These calculated values have been blurred a little, so none is exact

Task: estimate the approximate HSE06 result for Sc on Hf's site next to Sn on Hf's site in monoclinic HfO2 in P21/c.
Answer: transition level above valence band (-1/-3) 4.99 eV

Q: What does approximate HSE06 give for Al on Ga's site next to N on O's site in beta-Ga2O3 in C2/m?
A: The transition level above valence band (0/-1) is 2.63 eV.

Task: estimate the approximate HSE06 result for La on Zr's site next to W on Hf's site in HfZrO4 in Pc (an ordered alloy) (remark: some electrons of La_Zr–W_Hf(-5) may be the host's own; La_Zr–W_Hf(-5) may not be converged; La_Zr–W_Hf(-7) may not be converged; some electrons of La_Zr–W_Hf(-7) may be the host's own; the host may rearrange around La_Zr–W_Hf(-7)).
Answer: transition level above valence band (-5/-7) 5.32 eV

Q: What does approximate HSE06 give for a Te–Au defect pair (Te_Si–Au_Si) in diamond cubic silicon?
A: The transition level above valence band (+1/0) is 0.77 eV.